Within ML-r2SCAN, monoclinic Cs₂Zn₂CuH₁₂Pd (space group Pm, #6) is found to have an estimated bandgap of 0.41 eV.